Machine-learning estimates, not calculations

formula; theory; remark; ideal work of separation [J m⁻²]
R-3m Ge4As2Te7(0001) on R-3m BaTiF6(10-10); ML-r2SCAN+rVV10; -; 0.17
film of orthorhombic Cu2GeTe3 (010) on 2H delafossite AgAlO2 (10-10); ML-r2SCAN+rVV10; this method failed a lab check: work of separation; 0.47
P63/mmc Ti3Al(0001) on Fm-3m Ba2MgWO6(111); ML-r2SCAN+rVV10; this method failed a lab check: work of separation; 1.76
film of 3C-Ag (100) on rutile-type RuO2 (101); ML-r2SCAN+rVV10; -; 1.27